Estimated by a model fitted to DFT

ML-predicted r²SCAN+rVV10 predicts that As2Te3(201) on a Li2Se(110) substrate has a work of separation of 0.3 J/m².
ML-predicted r²SCAN+rVV10 predicts that FePd(001) on a CoSi2(111) substrate has a work of separation of 4.5 J/m².